Rough figures, taken from calculations and perturbed at random

Crystal, Space group, Case, Functional, Remark, Result
2H-tungsten disulfide, -, hydrogen interstitial next to substitutional oxygen on the sulfur site, approximate HSE06, -, "binding energy Eb (neutral pair from neutral constituents, isolated defects minus complex) 0.02 eV"
corundum (aluminum oxide), -, substitutional lanthanum on the aluminum site next to substitutional hafnium on the aluminum site, approximate HSE06, some electrons of Hf_Al–La_Al(-2) may be the host's own; the host may rearrange around Hf_Al–La_Al(-2); some electrons of Hf_Al(-2) may be the host's own, "binding energy Eb (Hf_Al′′ + La_Al^× ⇌ (Hf_Al–La_Al)′′, isolated defects minus complex) 0.44 eV"
hcp titanium, "P63/mmc, #194", interstitial fluorine diffusion, approximate r2SCAN, -, Em (3D) 1.39 eV
zinc-blende SiGe, F-43m, "C on Si's site next to a vacancy of Ge, an ordered alloy", approximate HSE06, C_Si–v_Ge(0) can rearrange into a lower defect; C_Si(0) can rearrange into a lower defect; v_Ge(0) can rearrange into a lower defect, "binding energy Eb (neutral pair from neutral constituents, isolated defects minus complex) -0.2 eV"
WC-type tantalum nitride, "P-6m2, #187", vacancy-mediated chromium diffusion on the tantalum sublattice, approximate r2SCAN, -, (0 0 1) in-plane migration barrier 2.73 eV
bixbyite indium(III) oxide, -, substitutional silicon on the indium site next to substitutional silicon on the indium site, approximate HSE06, -, "binding energy Eb (Si_In^• + Si_In^• + h⁺ ⇌ (Si_In–Si_In)^•••, isolated defects minus complex) 0.72 eV"
4H-SiC, P63mc, Cl on C's site next to interstitial H, approximate HSE06, -, acceptor level (0/-) below Ec 0.09 eV
c-boron nitride, -, vacant nitrogen site next to substitutional magnesium on the boron site, approximate HSE06, v_N can rearrange into a lower defect, "binding energy Eb (Mg_B′ + Vac_N^•• ⇌ (Mg_B–Vac_N)^•, isolated defects minus complex) 3.88 eV"
C-type scandia, -, vacant scandium site next to substitutional nitrogen on the oxygen site, approximate HSE06, -, "binding energy Eb (N_O^•• + Vac_Sc^× ⇌ (N_O–Vac_Sc)^••, isolated defects minus complex) 5.25 eV"
Cu2O, Pn-3m, N on O's site next to Na on Cu's site, approximate HSE06, -, "binding energy Eb (N_O^× + Na_Cu^× ⇌ (N_O–Na_Cu)^×, isolated defects minus complex) -0.77 eV"
hexagonal lanthana, "P-3m1, #164", "interstitial iron diffusion, 1+ charge state, unpaired electrons: 3", approximate r2SCAN, -, (0 0 1) in-plane migration barrier 0.94 eV
wurtzite gallium nitride, -, substitutional manganese on the gallium site next to substitutional carbon on the gallium site, approximate HSE06, -, "binding energy Eb (C_Ga^• + Mn_Ga^• ⇌ (C_Ga–Mn_Ga)^••, isolated defects minus complex) 0.42 eV"
zinc-blende ZnSe, "F-43m, #216", "interstitial hydrogen diffusion, 1- charge state", approximate HSE06, -, Em (3D) 1.15 eV
GeO2, P42/mnm, "Ti migration by the vacancy mechanism, rutile, on Ge's site, paired with a vacancy of Ge, charge -4", approximate r2SCAN, -, barrier to migration in the [0 0 1] direction 3.29 eV
diamond-cubic germanium, "Fd-3m, #227", substitutional nitrogen dopant next to a substitutional bismuth dopant, approximate HSE06, -, "binding energy Eb (neutral pair from neutral constituents, isolated defects minus complex) 1.44 eV"
monoclinic hafnia, "P21/c, #14", substitutional tantalum on the hafnium site next to substitutional barium on the hafnium site, approximate HSE06, -, "binding energy Eb (Ba_Hf′′ + Ta_Hf^× ⇌ (Ba_Hf–Ta_Hf)′′, isolated defects minus complex) 0.19 eV"
IGZO, "P2/m, #10", "zinc on the gallium site next to substitutional silicon on the gallium site, ordered alloy structure", approximate HSE06, -, "binding energy Eb (Si_Ga^• + Zn_Ga^× ⇌ (Si_Ga–Zn_Ga)^•, isolated defects minus complex) -0.19 eV"
carbon, "Fd-3m, #227", substitutional silicon dopant next to a substitutional boron dopant, approximate HSE06, -, "binding energy Eb (B_C′ + Si_C^× + h⁺ ⇌ (B_C–Si_C)^×, isolated defects minus complex) -0.14 eV"
wurtzite BeO, P63mc, F on O's site next to interstitial H, approximate HSE06, -, "binding energy Eb (F_O^• + H_i^• ⇌ (F_O–H_i)^••, isolated defects minus complex) -0.67 eV"
wurtzite aluminum nitride, -, substitutional lithium on the aluminum site next to substitutional hafnium on the aluminum site, approximate HSE06, -, donor level (+/0) below Ec 4.88 eV
α-quartz silica, "P3221, #154", "interstitial boron diffusion, 1- charge state", approximate HSE06, The r2SCAN search in the smaller supercell gave a path whose top lies 0.4 eV above this path's highest saddle in that same cell, Em (3D) 2.82 eV
disilicon dinitride oxide, "Cmc21, #36", vacant oxygen site, approximate HSE06, -, double acceptor level (-/2-) above Ev 5.75 eV
tetragonal zirconium dioxide, "P42/nmc, #137", "vacancy-mediated fluorine diffusion on the oxygen sublattice, 1+ charge state", approximate HSE06, At the highest saddle the closed shell isn't the lowest electronic state, (0 0 1) in-plane migration barrier 1.92 eV
antiferrodistortive STO, -, substitutional sodium on the strontium site next to substitutional magnesium on the titanium site, approximate HSE06, "sensitive to the host's soft mode; the perfect host can distort, which the reference lacks; the host may rearrange around Mg_Ti–Na_Sr(0); the host may rearrange around Mg_Ti–Na_Sr(-1)", acceptor level (0/-) above Ev 0.73 eV
diamond cubic Si, Fd-3m, P on Si's site next to interstitial C, approximate HSE06, -, "binding energy Eb (EF = Ev + Eg/2, isolated defects minus complex) 0.58 eV"
rhombohedral yttrium oxyfluoride, "R-3m, #166", "interstitial iron diffusion, 1+ charge state, unpaired electrons: 3", approximate HSE06, -, (0 0 1) in-plane migration barrier 2.42 eV
bulk 2H-molybdenum disulphide, "P63/mmc, #194", "interstitial chlorine diffusion, 1+ charge state", approximate r2SCAN, -, (0 0 1) in-plane migration barrier 0.13 eV
ordered Hf0.5Zr0.5O2, "Pc, #7", "substitutional carbon on the oxygen site next to substitutional aluminum on the hafnium site, ordered alloy structure", approximate HSE06, -, transition level (3+/0) above Ev 3.63 eV
ZnTe, F-43m, "Ni migration by the interstitial mechanism, zinc-blende, charge 0", approximate HSE06, -, Em (3D) 0.47 eV
2H-tungsten diselenide, -, vacant tungsten site next to substitutional phosphorus on the selenium site, approximate HSE06, P_Se–v_W can rearrange into a lower defect, "binding energy Eb (P_Se′ + Vac_W′ ⇌ (P_Se–Vac_W)′′, isolated defects minus complex) -0.43 eV"
zinc-blende GaAs, F-43m, Se on As's site next to interstitial H, approximate HSE06, -, "binding energy Eb (Se_As^• + H_i′ ⇌ (Se_As–H_i)^×, isolated defects minus complex) 0.39 eV"
beta-Si3N4, P63/m, Mg on Si's site next to Si on N's site, approximate HSE06, -, acceptor level (0/-) below Ec 1.98 eV